# Output of a DFT surrogate for real and hypothetical materials (not calculations)

film of F-43m ZnS(110) on P6_3/mmc MoTe2(0001) by ML-r²SCAN+rVV10 with HSE06 band edges → VBO (ZnS − MoTe2) -1.56 eV
(131) La3O7P surface [C2/m], from the bulk band edges by ML-HSE06 hybrid DFT → E_vac − E_VBM 6.55 eV